Output of a DFT surrogate for materials that may not exist (not first-principles results).

ML-r2SCAN run on orthorhombic VMn₂O₅ (Amm2, orthorhombic), neutral Vac_{O}, at the O-rich extreme finished: defect formation energy = 3.44 eV
ML-r2SCAN+rVV10 run on orthorhombic Ag₂GeTe₂S (Cmc2₁, orthorhombic), neutral V_{Ag}, at the Ag-rich extreme finished: defect formation energy = 0.25 eV
ML-r2SCAN run on GaAl2S3 (C2/m), neutral Al vacancy, Al-rich finished: defect formation energy = 3.31 eV
ML-r2SCAN run on Ti4N (Cmce), neutral N vacancy, N-rich finished: defect formation energy = 4.60 eV